Estimated by a model fitted to DFT

{"compound": "MgPd (100) [Pm-3m] on a Cu3Al (100) [Pmmn] substrate", "method": "ML-estimated r2SCAN+rVV10", "work of interfacial separation [J/m2]": 3.18}